{"compound": "monoclinic BiPO4", "space_group": "P2_1/c", "method": "ML-DFT-r2SCAN", "high-frequency dielectric constant ε_∞ (r2SCAN)": 4.1}
{"compound": "cubic CdZnAl4O8", "space_group": "F-43m", "method": "ML-DFT-r2SCAN", "optical dielectric constant": 3.3}
{"compound": "monoclinic Mg5ZnHgI12Cl2", "space_group": "C2", "method": "ML-DFT-r2SCAN", "high-frequency dielectric constant ε_∞ (r2SCAN)": 3.8}
{"compound": "orthorhombic Cs2Li2Te3P2S3", "space_group": "Amm2", "method": "ML-DFT-r2SCAN", "high-frequency dielectric constant ε_∞ (r2SCAN)": 5.3}
{"compound": "rhombohedral U(PO4)I", "space_group": "R3", "method": "ML-DFT-HSE06", "optical dielectric constant": 4.0}
{"compound": "orthorhombic NaTaWS4", "space_group": "Pmmn", "method": "ML-r2SCAN and r2SCAN+rVV10", "optical dielectric constant": 10}
{"compound": "CaCd7Te16", "space_group": "R-3", "method": "ML-DFT-HSE06", "optical dielectric constant": 11}
{"compound": "triclinic ZrTiTa2O6N2", "space_group": "P-1", "method": "ML-DFT-r2SCAN", "high-frequency dielectric constant ε_∞ (r2SCAN)": 6.9}